compound & space group & theory & result \\
\hline
ordered TiTa$_{0.5}$Nb$_{1.5}$ & Cmmm & ML-DFT-r2SCAN & mean interband ε″ (800–2500 nm) 48.1 \\
As$_5$LaSbSe$_3$Y$_8$ & P$\bar{6}$m2 & ML-r2SCAN+rVV10 & E$_{coh}$ (SOC) 5.45 eV/atom \\